A fitted model's guesses for materials that may not exist:

Calculations on cubic Ga₄PAs₃ [P-43m] with ML-r²SCAN+rVV10 and r²SCAN yield a piezoelectric voltage constant g33 maximized over crystal orientation of 20 mV m/N.

With ML-DFT-r2SCAN, we obtain for Cr3ScRh4 [I4/mmm] a C66 of 101.0 GPa.